Estimates, from a fitted model

Columns: ML-estimated formation energy [eV/atom]; ML-estimated Debye temperature θ_D [kelvin]; ML-estimated hardness H [GPa]; ML-estimated highest Γ-point phonon frequency [cm⁻¹]
Cs3AlCl6: -2.2 140 0.8 398
Mg$_{2}$SnSe$_{4}$: -1.0 240 2.2 301
Mn$_{0.452}$Cd$_{0.678}$Sb: -0.12 180 1.8 179
InFe: 0.02 280 3.6 241
Ba$_{2}$CeO$_{4}$: -3.4 330 5.3 519
K(AgTe)2: -0.48 140 0.58 155
YP$_{3}$: -0.9 380 6.5 453
Sr$_{2}$ZnH$_{3}$Br$_{3}$: -1.4 210 1.2 1259
Mn$_{5}$Nb$_{15}$Si$_{9}$C$_{2}$: -0.59 480 13 533
Sc$_{4}$Ge: -0.57 380 3.5 268
CsH$_{2}$BrO: -1.4 150 0.56 2305
Fe23Ga6: -0.10 390 3.5 281
Fm$\bar{3}$m Cl$_{6}$Cs$_{2}$ErRb: -2.5 160 0.54 277
FeB$_{2}$Br$_{9}$: -0.68 130 1.2 720
Nb$_{1.7}$Ge$_{2.3}$: -0.41 430 8 305
Rb$_{2}$H$_{2}$SO$_{5}$: -1.8 240 1.0 2412
P$_{0.99}$Sb$_{0.01}$: -0.02 300 3.9 484
Ca$_{5}$Pd$_{3}$: -0.59 230 2.1 201
Sm$_{2}$Os: -0.22 180 2.6 171
B$_{4}$Ni$_{3}$: -0.23 680 19 843
Mo$_{0.82}$Pt$_{1.18}$: -0.29 370 4.7 225
NaFO$_{3}$: -1.1 310 1.0 1101
PbAu$_{2}$I$_{8}$: -0.19 97 0.76 173
RbAg2BrO3: -0.53 170 1.2 617
Pr$_{5}$Si$_{2}$: -0.54 210 2.5 216
NiH$_{2}$ (nickel dihydride): 0.01 590 4.7 1176
Sr5B4O10F2: -3.3 410 5.4 1430
Ni$_{16}$S$_{7}$: -0.36 360 3.3 377
Co$_{3}$Pt$_{2}$F$_{14}$: -1.8 300 3.8 601
Ti$_{4}$Ge: -0.40 420 7.6 314
Ba$_{3}$CuH$_{4}$O$_{6}$: -2.0 300 4.0 2598
Cmcm LaPd$_{4}$: -0.61 260 3.1 214